Surrogate-model predictions

Crystal  Method  Remark  Work of separation [J/m²]
ε-Cu15Si4(110) on cubic RuGe(110)  estimated r2SCAN+rVV10  this method failed a lab check: work of separation  2.83